ML estimates for possibly hypothetical materials (not calculations).

K3SrLa3Mg2Br18 (I-42d) by ML-HSE06 hybrid DFT -> predicted energy gap 5.0 eV
Ag2SrCd2O4 (C2/m) by ML-HSE06 hybrid DFT -> predicted energy gap 1.7 eV
CsNaTaPtS2O11 (P-1) by ML-HSE06 hybrid DFT -> predicted energy gap 2.7 eV
Ag8Ga7AlO16 (P1) by ML-HSE06 hybrid DFT -> predicted energy gap 1.7 eV